Estimated by a model fitted to DFT

Calculations on a nearest-neighbor pair of interstitial sodium and a vacancy on the gallium site in wurtzite GaN (P63mc) with surrogate HSE06 (remark: shallow levels aren't counted) yield a ε(+1/0) − E_V of 0.71 eV. Calculations on a complex of Re on the Zr site and Y substituting for Zr in HfZrO4 (Pc) (an ordered alloy) with surrogate HSE06 (remark: shallow levels aren't counted) yield a ε(-3/-4) − E_V of 5.26 eV. With ML-estimated HSE06, we obtain for a complex of Ga substituting for Si and a N_i interstitial in 4H-SiC (P63mc) (remark: shallow levels aren't counted) a E(0/-1) − E_VBM of 1.75 eV. With ML-predicted HSE06, we obtain for a complex of the Co interstitial and S substituting for O at nearest-neighbour separation in rock-salt MgO (remark: shallow levels aren't counted) a (+3/+2) level measured from the valence band maximum of 1.22 eV. Calculations on an interstitial Cu atom adjacent to I occupying one O site in monoclinic HfO2 (P21/c) with ML-estimated HSE06 (remark: shallow levels aren't counted) yield a ε(+6/+5) − E_V of 0.32 eV. Calculations on Li on Si's site next to Ti on Si's site in orthorhombic Si2N2O with ML-estimated HSE06 (remark: shallow levels aren't counted) yield a E(+1/0) − E_VBM of 0.64 eV. Calculations on a Sn atom occupying an Y site next to a C atom at an interstitial site in bixbyite Y2O3 with estimated HSE06 (remark: shallow levels aren't counted) yield a (+3/+1) level measured from the valence band maximum of 2.45 eV. Calculations on the Mg_Ga-Ta_Ga pair in β-Ga2O3 with estimated HSE06 (remark: shallow levels aren't counted) yield a transition level above valence band (+1/0) of 3.79 eV. With estimated HSE06, we obtain for the Ni_i defect immediately neighbouring a single Cl atom replacing Si in diamond cubic Si (Fd-3m) (remark: shallow levels aren't counted) a thermodynamic charge transition level (+2/+1) from the valence band of 0.4 eV. Calculations on interstitial C next to interstitial O in hexagonal La2O3 with ML-predicted HSE06 (remark: shallow levels aren't counted) yield a -2/-4 level, VBM-referenced of 3.93 eV. With ML-predicted HSE06, we obtain for a nearest-neighbor pair of a Zr_W substitution and a Sb atom occupying a W site in bulk 2H-WSe2 (remark: shallow levels aren't counted) a location of ε(-1/-2) above the valence band edge of 0.57 eV. With surrogate HSE06, we obtain for the first-neighbour pair formed by substitutional Ga on the Al site and one P atom in place of a host O atom in corundum (Al2O3) (remark: shallow levels aren't counted) an energy of the +5/+3 transition above the valence band top of 0.81 eV. Calculations on the Al_In-N_i pair in bixbyite In2O3 with surrogate HSE06 (remark: shallow levels aren't counted) yield a thermodynamic charge transition level (0/-1) from the valence band of 2.44 eV. Calculations on Sc at a Si site beside S on the N site in β-Si3N4 with surrogate HSE06 (remark: shallow levels aren't counted) yield a thermodynamic charge transition level (0/-2) from the valence band of 5.05 eV. Calculations on Te on Ge's site next to a vacancy of Ge in germanium with estimated HSE06 (remark: shallow levels aren't counted) yield a -1/-2 level relative to the VBM of 0.43 eV. With ML-estimated HSE06, we obtain for S replacing an O atom beside Ge at a Zr site in monoclinic ZrO2 (remark: shallow levels aren't counted) a ε(0/-2) − E_V of 4.09 eV. With estimated HSE06, we obtain for the nearest-neighbour configuration of a single Na atom replacing W and the Cr_i defect in 2H-WS2 (P63/mmc) (remark: shallow levels aren't counted) a +1/0 charge-state transition energy above the VBM of 0.11 eV. Calculations on a nearest-neighbor pair of substitutional Y on the B sublattice and Cl in place of one N atom in c-BN with ML-estimated HSE06 (remark: shallow levels aren't counted) yield a transition level above valence band (+2/+1) of 4.66 eV. Calculations on a complex of substitutional O on the C sublattice and interstitial F in diamond (C) with ML-HSE06 (remark: shallow levels aren't counted) yield an energy of the 0/-1 transition above the valence band top of 3.66 eV. Calculations on Ga on O's site next to Mg on Zn's site in wurtzite ZnO with estimated HSE06 (remark: shallow levels aren't counted) yield a thermodynamic charge transition level (+3/+1) from the valence band of 1.01 eV. Calculations on Te on the O sublattice with H at an interstitial site as its nearest neighbour in crystalline InGaZnO4, with Ga and Zn ordered in rows with ML-HSE06 (remark: shallow levels aren't counted) yield a ε(+3/+1) referenced to the valence band edge of 0.81 eV. With ML-HSE06, we obtain for substitutional C on the Zn site paired with a single Cl atom replacing S at nearest-neighbour distance in cubic ZnS (remark: shallow levels aren't counted) a transition level for +3/+1 relative to the VBM of 0.88 eV. Calculations on substitutional Cl on the O site and N on the O sublattice on neighbouring sites in bromellite (BeO) with ML-HSE06 (remark: shallow levels aren't counted) yield a transition level above valence band (+2/+1) of 0.91 eV. With estimated HSE06, we obtain for the S_P-In_i complex in zinc-blende InP (F-43m) (remark: shallow levels aren't counted) a +2/+1 level, VBM-referenced of 1.22 eV. With surrogate HSE06, we obtain for the Cl_O-Fe_i pair in cuprite Cu2O (remark: shallow levels aren't counted) a thermodynamic charge transition level (+1/0) from the valence band of 1.12 eV. With surrogate HSE06, we obtain for the nearest-neighbour pair of an empty O lattice site and an extra Ni atom between lattice sites in tetragonal SrTiO3 (I4/mcm) (remark: shallow levels aren't counted) a transition level above valence band (+3/+2) of 2.78 eV. Calculations on the V_Ga-Cu_i complex in zinc-blende GaP with estimated HSE06 (remark: shallow levels aren't counted) yield a transition level above valence band (-1/-2) of 0.67 eV. Calculations on Cl occupying one As site with one Be atom in place of a host B atom as its nearest neighbour in cubic BAs (F-43m) with ML-HSE06 (remark: shallow levels aren't counted) yield a +1/0 ionization level above the VBM of 1.18 eV. With estimated HSE06, we obtain for interstitial Cu with Fe at an interstitial site as its nearest neighbour in low quartz (SiO2) (remark: shallow levels aren't counted) a transition level above valence band (+2/+1) of 2.98 eV. Calculations on the Cr_i defect immediately neighbouring an interstitial Sn atom in litharge-type SnO with estimated HSE06 (remark: shallow levels aren't counted) yield a +1/0 ionization level above the VBM of 0.59 eV.